Estimates, from a fitted model

# ML-estimated band gap [eV]; ML-estimated Debye temperature [kelvin]; ML-estimated formation energy [eV per atom]; ML-estimated compression modulus [GPa]
K₃LiGe₃Se₈ = 2.23 171 -0.84 17.0
Ba₂LaAg₅S₅.₄Se₀.₆ = 1.95 216 -1.22 52
Cu0.5Si0.2Ge0.8Pb1.75S4 = 1.64 204 -0.53 39.7
CdSe0.06S0.94 = 2.34 215 -0.78 60
Pt₆In₃₂Se₂₁ = 0.82 189 -0.52 55
GdMgPO = 2.27 401 -2.34 97
AgCl0.8Br0.2 = 2.91 153 -0.62 43.1
Sr₀.₈₈Ba₀.₁₂H₂ = 3.67 334 -0.62 37.9